Machine-learning estimates, not calculations

formula & symmetry & case & functional & remark & result \\
\hline
cubic GaSb & - & vacancy-Ni pair (V$_\text{Sb}$–Ni$_\text{i}$) & surrogate HSE06 & shallow levels aren't counted & transition level ε(+1/-1) measured from the VBM 0.33 eV \\
4H-SiC & - & pair made of S incorporated on the C sublattice and Mn incorporated on the C sublattice & ML-HSE06 & shallow levels aren't counted & transition level ε(0/-1) measured from the VBM 3.03 eV \\
monoclinic O$_2$Zr & P2$_1$/c & Ga-I pair (Ga$_\text{Zr}$–I$_\text{O}$) & surrogate HSE06 & shallow levels aren't counted & transition level ε(+4/+2) measured from the VBM 0.64 eV \\
A-La$_2$O$_3$ & - & Ca-C pair (Ca$_\text{La}$–C$_\text{i}$) & ML-HSE06 & shallow levels aren't counted & transition level ε(+1/-1) measured down from the CBM 2.09 eV \\
β-Ga$_2$O$_3$ & C2/m & F-K pair (F$_\text{O}$–K$_\text{i}$) & estimated HSE06 & - & E$_{bind}$ for Fermi level at the host's own trapped hole's level (positive if bound) -0.36 eV \\
bixbyite In$_2$O$_3$ & - & Al-Sb pair (Al$_\text{In}$–Sb$_\text{In}$) & ML-estimated HSE06 & - & E$_{bind}$ for neutral defects (positive if bound) 0.07 eV \\
argutite (GeO$_2$) & - & F-Sc pair (F$_\text{O}$–Sc$_\text{Ge}$) & surrogate HSE06 & - & E$_{bind}$ for (F$_\text{O}$-Sc$_\text{Ge}$)$^{+1}$ from F$_\text{O}^{+1}$ + Sc$_\text{Ge}^{0}$ (positive if bound) 0.57 eV \\
wurtzite GaN & P6$_3$mc & F-S pair (F$_\text{N}$–S$_\text{N}$) & ML-HSE06 & - & E$_{bind}$ for Fermi energy at the valence band edge (positive if bound) -0.79 eV \\
GaAs & F-43m & P migration by the vacancy mechanism, zinc-blende, on As's site, paired with a vacancy of As, charge +3 & ML-predicted r2SCAN & - & migration barrier 2.01 eV \\
monoclinic HfO$_2$ & - & Li-Li pair (Li$_\text{Hf}$–Li$_\text{i}$) & surrogate HSE06 & shallow levels aren't counted & transition level ε(+2/+1) measured from the VBM 0.33 eV \\
Si & Fd$\bar{3}$m & Cr interstitial migration, diamond-cubic, +3 charge state & ML-r2SCAN & - & migration barrier 1.29 eV \\
corundum (Al$_2$O$_3$) & - & Si-Be pair (Si$_\text{Al}$–Be$_\text{i}$) & ML-HSE06 & shallow levels aren't counted & transition level ε(+3/+1) measured from the VBM 5.01 eV \\
wurtzite AlN & P63mc & Sn on Al's site next to Y on Al's site & estimated HSE06 & - & E$_{bind}$ for (Sn$_\text{Al}$-Y$_\text{Al}$)$^{+1}$ from Sn$_\text{Al}^{+1}$ + Y$_\text{Al}^{0}$ (positive if bound) -0.02 eV \\
O$_2$Si & P3$_2$21 & F interstitial migration, α-quartz, +1 charge state & ML-predicted HSE06 & - & migration barrier 1.54 eV \\
ZnSe & F-43m & Mo migration by the interstitial mechanism, zinc-blende, charge +1 & surrogate r2SCAN & - & migration barrier 0.91 eV \\
zinc blende InP & - & N-Si pair (N$_\text{P}$–Si$_\text{P}$) & ML-HSE06 & - & E$_{bind}$ for Fermi energy at the conduction band edge (positive if bound) 0.08 eV \\